The ML-estimated Debye temperature of K2NiPO4F is 585 kelvin. The ML-estimated Debye temperature of Cu0.4Ni0.6 is 427 kelvin.